Estimated by a model fitted to DFT

monoclinic HfO2, Hf_i interstitial beside a H atom at an interstitial site by ML-estimated HSE06 => binding energy (Fermi level at the host's own trapped hole's level) -0.66 eV